Values estimated by a neural network (not first-principles results).

We ran ML-r2SCAN shifted to the HSE06 gap on Nb2YO6 in C2/c and found that its refractive index at a wavelength of 589 nm is 1.96.
We ran ML-r2SCAN+rVV10 shifted to the HSE06 gap on CdCeRb2Se4 in P2/m and found that its refractive index at a wavelength of 589 nm is 2.80.
When Cs2SiBr5F in I4mm is calculated with ML-r2SCAN+rVV10 shifted to the HSE06 gap, the refractive index at a wavelength of 589 nm is 1.81.
We ran ML-r2SCAN shifted to the HSE06 gap on Tb5O10S2Cl3 in C2/m and found that its refractive index at a wavelength of 589 nm is 1.90.
When BiPbRbCl6 in P312 is calculated with ML-r2SCAN shifted to the HSE06 gap+SOC, the refractive index at a wavelength of 589 nm is 1.95.
We ran ML-r2SCAN shifted to the HSE06 gap on CoRbSe2 in R3m and found that its refractive index at a wavelength of 589 nm is 3.76.
We ran ML-r2SCAN+U shifted to the HSE06 gap on Co2GaO5 in Pmn21 and found that its refractive index at a wavelength of 589 nm is 3.19.
We ran ML-r2SCAN+rVV10 shifted to the HSE06 gap on TaCsRb2Te4 in I-42m and found that its refractive index at a wavelength of 589 nm is 2.71.